Machine-learning estimates, not calculations

tetragonal Cr$_5$B$_3$(001)/β-NaN$_3$(01$\bar{1}$2) stack / ML-r2SCAN+rVV10 (remark: this method failed a lab check: work of separation) / W$_{sep}$: 1.1 J m⁻²
antifluorite K$_2$S(111)/cubic K$_2$Se(111) stack / ML-r2SCAN+rVV10 / W$_{sep}$: 0.5 J m⁻²
tetragonal Mo$_3$B$_2$(110)/hexagonal ScB$_2$(10$\bar{1}$1) stack / ML-r2SCAN+rVV10 / W$_{sep}$: 5.5 J m⁻²
cubic Ca(110)/monoclinic ScAl$_3$N$_4$(010) [wurtzite (11-20)] stack / ML-r2SCAN+rVV10 (remark: this method failed a lab check: work of separation) / W$_{sep}$: 1.5 J m⁻²
Pm-3m YPd3(111) on Pm-3m SrTl(100) / ML-r2SCAN+rVV10 / W$_{sep}$: 2.1 J m⁻²
orthorhombic Nb$_3$B$_4$(001)/cubic BaF$_2$(110) stack / ML-r2SCAN+rVV10 (remark: this method failed a lab check: work of separation) / W$_{sep}$: 0.8 J m⁻²
Rh(001) on top of Al-terminated AlB$_2$(0001) (aluminium diboride structure) / ML-r2SCAN+rVV10 (remark: this method has passed no lab check, and failed one on pairs that react) / W$_{sep}$: 5.9 J m⁻²
SiO₂ (001) (I4̄2d)/Tl₂PtCl₆ (100) interface / ML-r2SCAN+rVV10 / W$_{sep}$: 1.1 J m⁻²
Ca(111) on top of Ta$_2$O$_5$(110) (B-type pentoxide structure) / ML-r2SCAN+rVV10 (remark: this method failed a lab check: a work of adhesion's change between two substrates) / W$_{sep}$: 2.1 J m⁻²
rhombohedral Ni$_3$S$_2$(01$\bar{1}$2)/orthorhombic LaFeO$_3$(100) stack / ML-r2SCAN+rVV10 (remark: this method failed a lab check: work of separation) / W$_{sep}$: 1.8 J m⁻²
fcc Pt(100)/orthorhombic NiSi(011) stack / ML-r2SCAN+rVV10 / W$_{sep}$: 4.5 J m⁻²
orthorhombic CsS(011)/monoclinic HfZrO$_4$(10$\bar{2}$) [ferroelectric hafnia (210)] stack / ML-r2SCAN+rVV10 / W$_{sep}$: 1 J m⁻²
TiSi$_2$(010) (Fddd)/tetragonal Co$_2$B(110) stack / ML-r2SCAN+rVV10 / W$_{sep}$: 4.6 J m⁻²
tetragonal Y$_2$BiO$_2$(001)/CsCl-type LiTl(100) stack / ML-r2SCAN+rVV10 / W$_{sep}$: 1.8 J m⁻²
orthorhombic PdGe(111)/fcc Al(110) stack / ML-r2SCAN+rVV10 / W$_{sep}$: 2.5 J m⁻²
stannite Cu$_2$CdSnTe$_4$(101)/tetragonal GeO$_2$(110) stack / ML-r2SCAN+rVV10 / W$_{sep}$: 0.5 J m⁻²
cubic CoGa(110)/hexagonal TiB$_2$(10$\bar{1}$1) stack / ML-r2SCAN+rVV10 / W$_{sep}$: 3.4 J m⁻²
fcc Cu(100)/orthorhombic Nb$_2$B$_3$(111) stack / ML-r2SCAN+rVV10 / W$_{sep}$: 3.3 J m⁻²
hexagonal TaSi$_2$(0001)/hexagonal Ti(0001) stack / ML-r2SCAN+rVV10 / W$_{sep}$: 4.8 J m⁻²
R-3m Bi(01-15) on Cmce Ga(100) / ML-r2SCAN+rVV10 / W$_{sep}$: 0.8 J m⁻²
hexagonal Pt$_2$Ge(10$\bar{1}$1)/orthorhombic SrSn(010) stack / ML-r2SCAN+rVV10 / W$_{sep}$: 2.1 J m⁻²
hexagonal NbAu$_2$(10$\bar{1}$1)/hexagonal Nb$_4$AlC$_3$(0001) stack / ML-r2SCAN+rVV10 / W$_{sep}$: 4.4 J m⁻²
Bi(0001) on top of Ti-terminated CaTiO$_3$(010) (orthorhombic perovskite structure) / ML-r2SCAN+rVV10 (remark: this method failed a lab check: a work of adhesion's change between two substrates) / W$_{sep}$: 0.4 J m⁻²
rhombohedral PdCoO$_2$(01$\bar{1}$2)/hexagonal ZnO(10$\bar{1}$0) stack / ML-r2SCAN+rVV10 (remark: this method failed a lab check: work of separation) / W$_{sep}$: 1.4 J m⁻²
tetragonal BaTiO$_3$(110)/tetragonal CuInS$_2$(101) stack / ML-r2SCAN+rVV10 / W$_{sep}$: 0.8 J m⁻²
fcc Cu(110)/hexagonal ZrB$_2$(11$\bar{2}$0) stack / ML-r2SCAN+rVV10 / W$_{sep}$: 3.8 J m⁻²
cubic SrTiO$_3$(100)/cubic Xe(100) stack / ML-r2SCAN+rVV10 / W$_{sep}$: 0.2 J m⁻²
R-3m KYS2(10-14) on Pnma LaScO3(111) / ML-r2SCAN+rVV10 / W$_{sep}$: 1.1 J m⁻²
P63/mmc Ti(10-11) on Fddd TiGe2(010) / ML-r2SCAN+rVV10 / W$_{sep}$: 3.9 J m⁻²
orthorhombic Pd$_3$Te$_2$(110)/WC-type ZrTe(11$\bar{2}$0) stack / ML-r2SCAN+rVV10 / W$_{sep}$: 2 J m⁻²
Pm-3m SrTl(110) on Pa-3 MgTe2(110) / ML-r2SCAN+rVV10 (remark: this method failed a lab check: work of separation) / W$_{sep}$: 1.6 J m⁻²
tetragonal TiGa$_3$(001)/pyrochlore Bi$_2$Ru$_2$O$_7$(100) stack / ML-r2SCAN+rVV10 / W$_{sep}$: 2.6 J m⁻²